# Estimates from a network trained on simulations for real and hypothetical materials

tetragonal AgHg2GaSe4 (I-42m), neutral silver vacancy, Ag-rich growth conditions / ML-DFT-r2SCAN / formation enthalpy: 0.75 eV
orthorhombic Sr2BiTaO6 (Cmc21) / ML-DFT-HSE06 / estimated electronic band gap: 4.38 eV